Estimates, from a fitted model

# ML-estimated energy gap [eV]; ML-estimated average volume per atom [Å³ per atom]; ML-estimated T_m [K]; ML-estimated formation enthalpy [eV atom⁻¹]
CsYb7Se11 = 1.36, 26.9, 1712, -1.9
Ru₀.₉₈Nb₀.₀₂Se₂ = 0.87, 17.40, 1739, -0.58
Sn0.93Al0.07O2 = 4.00, 11.67, 2001, -2.0
GaBr₀.₂Cl₂.₈O₉ = 6.65, 14.76, 458, -0.40
KNaDy₂Se₄ = 2.93, 27.1, 1671, -1.9
LaTe₂Tl = 1.26, 36.6, 1409, -1.3
Al₀.₉Mn₀.₁N = 5.06, 10.83, 2386, -1.6
NaCuSb₈Se₁₃ = 0.94, 26.9, 809, -0.32
C13.16N0.84H10 = 2.45, 9.86, 494, 0.08
Ca₂Mn₂SmNbO₁₀ = 2.07, 11.78, 1891, -2.9
Ba₀.₀₁Sr₀.₉₉ZnSO = 3.47, 19.04, 1619, -2.1
Zn₃Te₂Se = 2.21, 26.1, 1552, -0.69
Ag₀.₄Cu₁.₆Bi₂S₃Cl₂ = 1.07, 22.5, 833, -0.56
In0.02Al1.98O3 = 8.21, 8.71, 2172, -3.5
Br₁₇Cs₁₁MnPd₂ = 2.23, 39.5, 758, -1.7
GeK₂Se₃ = 2.28, 31.4, 854, -1.0
Li1.03As0.6Se1.97 = 1.42, 23.0, 672, -0.63
CuN₁.₄P₀.₆C₂S₂ = 1.72, 18.59, 580, 0.18
Ag₃SCl₀.₅₃I₀.₄₇ = 1.11, 22.1, 917, -0.25
RbNa₂PSe₄ = 2.64, 28.3, 875, -1.0
Ba2ZrSe2S2 = 1.31, 28.8, 1728, -2.1
Li2O3Pd = 1.84, 9.02, 1309, -1.4
Sr₂TeO₅ = 4.03, 13.94, 1945, -2.5
CuP₂SeO₈ = 2.98, 12.48, 913, -1.7
K₄Nb₂Te₁₁ [Pca2₁] = 1.12, 35.1, 894, -0.66
KSe₂ = 1.62, 31.2, 666, -0.73
Sr₂TbTaSe₆ = 1.14, 26.2, 1636, -1.7
Fe₀.₂₅Ga₀.₇₅CuO₂ = 2.26, 11.26, 1552, -1.5
NaLa₃P₂Se₁₀ = 2.03, 26.2, 1229, -1.4
RbV(ClO₄)₂ = 3.25, 15.94, 492, -0.78
K₂SrNb₂O₇ = 3.40, 14.48, 1665, -2.9
Cu₂ZnSn₀.₆₉Si₀.₃₁S₄ = 1.78, 19.39, 1289, -0.61